- Li5InO4 (Pmmn), (102) surface: ML-r2SCAN+rVV10 surface formation energy 0.97 J/m^2